# Machine-learning estimates for materials that may not exist (not simulated directly)

crystal	method	remark	effective work function [eV]
interface between Ga3Al and a-SiO2	ML-DFT (r2SCAN)	a learned potential made the glass; this method failed a lab check	4.11
interface between W3Ru and a-HfSiO4	ML-DFT (r2SCAN)	a learned potential made the glass; this method failed a lab check	4.34
interface between crystalline Ta3W and a-ZrO2	ML-DFT (r2SCAN)	a learned potential made the glass; this method failed a lab check	3.72
interface between IrMo and a-ZrO2	ML-DFT (r2SCAN)	a learned potential made the glass; this method failed a lab check	4.33
interface between HfPb and a-ZrO2	ML-DFT (r2SCAN)	a learned potential made the glass; this method failed a lab check	3.70
interface between largely disordered CdTi and a-ZrO2, interfacial oxygen 2 nm⁻²	ML-DFT (r2SCAN)	a learned potential made the glass; this method failed a lab check	3.62
Zr3Hf on amorphous HfSiO4 with 2 O/nm² between them	ML-DFT (r2SCAN)	a learned potential made the glass; this method failed a lab check	3.91
interface between Ru3Si and a-ZrO2	ML-DFT (r2SCAN)	a learned potential made the glass; this method failed a lab check	4.42